Estimates for ideal, clean interfaces

formula, theory, remark, result
orthorhombic Nb3B4 (101) deposited on tetragonal titanium diantimonide (101), ML-predicted r²SCAN+rVV10, -, ideal work of separation (W_sep) 2.9 J/m²
cubic trimolybdenum silicide (111) deposited on fcc lead (111), ML-predicted r²SCAN+rVV10, -, ideal work of separation (W_sep) 2.6 J/m²
cubic scandium monosulfide (100) deposited on tetragonal tin monoxide (001), ML-predicted r²SCAN+rVV10, this method failed a lab check: work of separation, ideal work of separation (W_sep) 0.9 J/m²
hexagonal tungsten carbide (10-10) deposited on B2 PrMg (100), ML-predicted r²SCAN+rVV10, -, ideal work of separation (W_sep) 3.9 J/m²
P42/m La2Pd2O5(100) on P-4m2 AlInP2(100) [zincblende (110)], ML-predicted r²SCAN+rVV10, -, ideal work of separation (W_sep) 1.6 J/m²
Sn-terminated titanium tin carbide (0001) (211 MAX type) with a sodium (110) overlayer, ML-predicted r²SCAN+rVV10, "this method has passed no lab check, and failed one on pairs that react", separation work 1.4 J/m²
indium tantalate (−111) (wolframite type) with a cerium (111) overlayer, ML-predicted r²SCAN+rVV10, this method failed a lab check: a work of adhesion's change between two substrates, separation work 2.7 J/m²
trigonal Co2AlSi2 (01-11) deposited on orthorhombic BaB2Se6 (001), ML-predicted r²SCAN+rVV10, this method failed a lab check: work of separation, ideal work of separation (W_sep) 0.7 J/m²